These calculated values have been blurred a little, so none is exact

{"compound": "monoclinic HfO2", "space_group": "P21/c", "system": "N at an O site beside N at an O site", "method": "approximate HSE06", "remark": "N_O–N_O(+6) may not be converged", "fixed-charge binding energy (q = +6) [eV]": 1.32}
{"compound": "diamond", "system": "nearest-neighbor pair of a C vacancy and Be substituting for C", "method": "approximate HSE06", "binding energy at E_F = mid-gap [eV]": 3.51}
{"compound": "4H-SiC", "system": "B_Si-F_i pair", "method": "approximate HSE06", "remark": "B_Si–F_i can rearrange into a lower defect", "binding energy (positive if they attract) (B_Si(-1) + F_i(+1) → B_Si–F_i(0)) [eV]": 1.87}
{"compound": "wurtzite GaN", "system": "O atom occupying a N site beside substitutional Be on the Ga sublattice", "method": "approximate HSE06", "E_B (neutral) [eV]": 3.14}
{"compound": "2H-AlN", "system": "Y on the Al sublattice adjacent to the Ti-on-Al substitution", "method": "approximate HSE06", "binding energy (positive if they attract) (Ti_Al(-1) + Y_Al(0) → Ti_Al–Y_Al(-1)) [eV]": 0.71}
{"compound": "diamond-cubic Ge", "space_group": "Fd-3m", "system": "C at a site normally held by Ge with the S-on-Ge substitution as its nearest neighbour", "method": "approximate HSE06", "binding energy of the 0 complex [eV]": 0.23}
{"compound": "zinc-blende SiGe", "system": "Ga on the Si site beside As at a Si site, an ordered alloy", "method": "approximate HSE06", "remark": "As_Si–Ga_Si(0) can rearrange into a lower defect", "binding energy for E_F pinned at mid-gap [eV]": 0.03}
{"compound": "zinc-blende CdTe", "system": "Cl on the Te site paired with Cl at a Te site", "method": "approximate HSE06", "remark": "the host may rearrange around Cl_Te–Cl_Te(0)", "binding energy (positive if they attract) (between neutral defects) [eV]": 0.21}
{"compound": "Si-I", "system": "Au-on-Si substitution as a nearest neighbour of N substituting for Si", "method": "approximate HSE06", "binding energy of the +1 complex [eV]": 1.79}
{"compound": "molybdenite (MoS2)", "space_group": "P63/mmc", "system": "missing Mo atom beside a N_S substitution", "method": "approximate HSE06", "remark": "N_S–v_Mo can rearrange into a lower defect", "binding energy of the complex formed via N_S(0) + v_Mo(0) → N_S–v_Mo(0) [eV]": 0.88}
{"compound": "zinc-blende ZnTe", "system": "Cl substituting for Te next to one H atom in an interstitial position", "method": "approximate HSE06", "binding energy (positive if they attract) (Cl_Te(+1) + H_i(+1) → Cl_Te–H_i(+2)) [eV]": 0.09}
{"compound": "β-Ga2O3", "space_group": "C2/m", "system": "Al on the Ga sublattice directly beside Fe at a site normally held by Ga", "method": "approximate HSE06", "energy lowering upon pairing, Al_Ga(0) + Fe_Ga(0) → Al_Ga–Fe_Ga(0) [eV]": -0.17}
{"compound": "cubic In2O3", "system": "Ge on the In sublattice as a nearest neighbour of Mo on the In sublattice", "method": "approximate HSE06", "reaction energy gain for Ge_In(+1) + Mo_In(+2) → Ge_In–Mo_In(+3) [eV]": -0.71}
{"compound": "cubic GaAs", "system": "C on As's site next to a vacancy of As", "method": "approximate HSE06", "remark": "v_As can rearrange into a lower defect", "association energy for C_As(-1) + v_As(+1) → C_As–v_As(0) [eV]": 0.76}
{"compound": "monoclinic ZrO2", "space_group": "P21/c", "system": "C on O's site next to Ge on Zr's site", "method": "approximate HSE06", "remark": "some electrons of C_O–Ge_Zr(-4) may be the host's own", "binding energy (attraction positive) for C_O(-2) + Ge_Zr(-2) → C_O–Ge_Zr(-4) [eV]": -0.47}
{"compound": "rock-salt MgO", "system": "1NN complex of N occupying one O site with one F atom in place of a host O atom", "method": "approximate HSE06", "binding energy (positive if they attract) (F_O(+1) + N_O(+1) → F_O–N_O(+2)) [eV]": -0.15}